## (100) Li2LaScSe4 surface [I-42m]
ML-DFT (r2SCAN) results
IP: 6.33 eV

## Ga-doped Ag at 800 K
ML-DFT (r2SCAN) results
ΔG_seg (bulk → GB): -0.19 eV